* tetragonal YCaSn₃ (P4₂/mmc): ML-r²SCAN permittivity at 633 nm (ε1) -6
* monoclinic Co₂I₂Zn₃ (C2/m): ML-r²SCAN permittivity at 633 nm (ε2) 13
* Ba2PdPt3Ga4 (Pmn21): ML-r²SCAN reflectance (450 nm) 47 %
* rhombohedral Zn₃InScSe₆ (R3): ML-r²SCAN highest polar longitudinal frequency 288 cm-1
* film of cubic strontium chloride (111) on cubic magnesium oxide (100): ML-r²SCAN+rVV10 shortest distance across 2.8 Å
* orthorhombic Na₃Ag₇Pd₇Au₇ (Cmcm): ML-r²SCAN+rVV10 magnetic moment 0.00 μB per atom
* triclinic SbCNS₃F₆ (P1̄): ML-r²SCAN+rVV10 Poisson ratio 0.30
* orthorhombic Sc₂Au₂Cr (Immm): ML-r²SCAN interband ε2 (2 eV) 16